Crystal  Functional  Remark  Mass per unit volume [g cm⁻³]
a-InGeSeS (atomic ratio In:Ge:Se:S = 17:21:33:29)  ML-r2SCAN+rVV10  a learned potential made the glass  4.33
a-SnTeS (atomic ratio Sn:Te:S = 54:22:24)  ML-r2SCAN+rVV10  a learned potential made the glass  5.36
a-Si21.1Al12.2B2.5O64.2  ML-r2SCAN+rVV10  a learned potential made the glass  2.38
amorphous Bi41Y31Ti28 oxide  ML-r2SCAN+rVV10  a learned potential made the glass  6.57